Estimates, from a fitted model

Columns: ML-estimated Debye temperature [K]; ML-estimated fusion temperature [K]
Fe₀.₃₉Co₀.₆₁Sb₂S₄ | 242 909
Yb₅O₇ | 385 2699
VO₄ | 292 459
V₀.₄Ta₀.₆ | 257 2420
NdPt1.1Si0.9 | 229 1934
LuCu₄Bi | 230 1258
SnGaF₂ | 243 727
GePdS | 354 1205
Co₇Sb₁₀Br₈O₁₈ | 207 956
ZrBiCu2 | 249 1378
Ho3Tl5 | 147 1343
TaSe₁.₆₂S₀.₃₈ | 200 1533
Ir0.58Rh0.342Cl0.018Se2 | 235 1407
Bi₀.₁Ni₀.₉ | 339 1460
Ni7Lu3 | 292 1588
MnCr | 459 1675
Sm(HS)3 | 280 771
SrCoN₂ | 372 1428
Ba2P2S5 | 223 1157
Mn₃Sn₂Te₆ | 151 994
ScSZn | 410 1712
InPdAu | 188 1096
TlSi4Ni9 | 374 1398
CaCu₂P₂ (P4/nmm) | 361 1394
ZrGaCl | 349 1340
TaInSe₂ | 167 1340
CaO5SrY2 | 473 2311
TiNCo (F-43m) | 666 2017
Nb2PdO5 | 382 1663
BaTaS₂ (P6₃/mmc) | 255 1902
HgAsAg | 164 754
Co(MnZn)6 | 374 1217